Surrogate-model predictions

crystal, functional, remark, W_sep [J/m2]
rhombohedral RbLaSe2(11-20) deposited on tetragonal KrF2(101), ML-r²SCAN+rVV10, -, 2.12
fcc Al(110) deposited on orthorhombic Ca3VN3(001), ML-r²SCAN+rVV10, this method failed a lab check: work of separation, 1.48
cubic V3Si(110) deposited on trigonal SiO2(01-11), ML-r²SCAN+rVV10, this method failed a lab check: work of separation, 2.8
WC-type MoP(10-10) deposited on tetragonal HgI2(001), ML-r²SCAN+rVV10, this method failed a lab check: work of separation, 0.39
orthorhombic PdSi(101) deposited on SiO2(101) [P41212], ML-r²SCAN+rVV10, this method failed a lab check: work of separation, 2.02
orthorhombic CsS(101) deposited on monoclinic HfS3(001), ML-r²SCAN+rVV10, -, 0.3
rock-salt TbTe(100) deposited on cubic MgAg(100), ML-r²SCAN+rVV10, -, 1.05
cubic TiIr3(100) deposited on orthorhombic CaAg(001), ML-r²SCAN+rVV10, -, 3.19